Si0.8125Ge0.1875/Si0.0625Ge0.9375 on Si(001)
functional: ML-HSE06 with spin–orbit coupling
remark: this method failed a lab check
barrier height for electrons going from Si0.8125Ge0.1875 to Si0.0625Ge0.9375: 0.30 eV

GaP–InSb0.3125P0.6875 heterointerface grown on InP(001)
functional: ML-HSE06 with spin–orbit coupling
remark: this method failed a lab check
barrier height for electrons going from GaP to InP0.6875Sb0.3125: -0.07 eV

Si0.6875Ge0.21875Sn0.09375/Si0.625Ge0.375 on Ge(001)
functional: ML-HSE06 with spin–orbit coupling
remark: this method failed a lab check
barrier height for electrons going from Si0.6875Ge0.21875Sn0.09375 to Si0.625Ge0.375: -0.07 eV

Si0.71875Ge0.28125/Ge on Si0.75Ge0.25(001)
functional: ML-HSE06 with spin–orbit coupling
remark: this method failed a lab check
barrier height for electrons going from Si0.71875Ge0.28125 to Ge: 0.33 eV

Ga0.125In0.875As–InP heterointerface grown on GaSb(001)
functional: ML-HSE06 with spin–orbit coupling
remark: this method failed a lab check
barrier height for electrons going from In0.875Ga0.125As to InP: 0.48 eV

Si0.375Ge0.625/Si0.84375Ge0.125Sn0.03125 on Ge(110)
functional: ML-HSE06 with spin–orbit coupling
remark: this method failed a lab check
barrier height for electrons going from Si0.375Ge0.625 to Si0.84375Ge0.125Sn0.03125: -0.27 eV

In0.125Ga0.875As0.5625Sb0.4375–GaSb0.3125As0.6875 heterointerface grown on In0.25Al0.75As(001)
functional: ML-HSE06 with spin–orbit coupling
remark: this method failed a lab check
barrier height for electrons going from In0.125Ga0.875As0.5625Sb0.4375 to GaAs0.6875Sb0.3125: -0.01 eV

Ga0.5In0.5Sb–AlSb heterointerface grown on In0.1875Al0.8125Sb(001)
functional: ML-HSE06 with spin–orbit coupling
remark: this method failed a lab check
barrier height for electrons going from In0.5Ga0.5Sb to AlSb: 0.67 eV

Al0.625Ga0.375As0.1875P0.8125/Al0.625Ga0.375As0.8125P0.1875 on GaAs0.25P0.75(110)
functional: ML-HSE06 with spin–orbit coupling
remark: this method failed a lab check
barrier height for electrons going from Al0.625Ga0.375As0.1875P0.8125 to Al0.625Ga0.375As0.8125P0.1875: -0.04 eV

In0.4375Al0.1875Ga0.375As–In0.0625Al0.25Ga0.6875Sb heterointerface grown on GaSb(001)
functional: ML-HSE06 with spin–orbit coupling
remark: this method failed a lab check
barrier height for electrons going from In0.4375Al0.1875Ga0.375As to In0.0625Al0.25Ga0.6875Sb: 0.84 eV

Al0.5625Ga0.4375P0.6875Sb0.3125–ZnSe heterointerface grown on GaAs(001)
functional: ML-HSE06 with spin–orbit coupling
remark: this method failed a lab check
barrier height for electrons going from Al0.5625Ga0.4375P0.6875Sb0.3125 to ZnSe: -0.15 eV

Ga0.25In0.75As–In0.625Al0.375As0.875Sb0.125 heterointerface grown on InAs(001)
functional: ML-HSE06 with spin–orbit coupling
remark: this method failed a lab check
barrier height for electrons going from In0.75Ga0.25As to In0.625Al0.375As0.875Sb0.125: 0.45 eV

Al0.1875In0.8125As–In0.25Al0.75As0.25Sb0.75 heterointerface grown on InP(001)
functional: ML-HSE06 with spin–orbit coupling
remark: this method failed a lab check
barrier height for electrons going from In0.8125Al0.1875As to In0.25Al0.75As0.25Sb0.75: 0.84 eV

InSb–Hg0.375Mg0.625S0.0625Te0.9375 heterointerface grown on MgTe(110)
functional: ML-HSE06 with spin–orbit coupling
remark: this method failed a lab check
barrier height for electrons going from InSb to Hg0.375Mg0.625S0.0625Te0.9375: 0.34 eV

In0.3125Al0.6875As0.6875P0.3125–InP heterointerface grown on GaSb(001)
functional: ML-HSE06 with spin–orbit coupling
remark: this method failed a lab check
barrier height for electrons going from In0.3125Al0.6875As0.6875P0.3125 to InP: -0.40 eV

GaSb0.625As0.375–Hg0.4375Cd0.125Mg0.4375Se heterointerface grown on GaSb(110)
functional: ML-HSE06 with spin–orbit coupling
remark: this method failed a lab check
barrier height for electrons going from GaAs0.375Sb0.625 to Hg0.4375Cd0.125Mg0.4375Se: -0.20 eV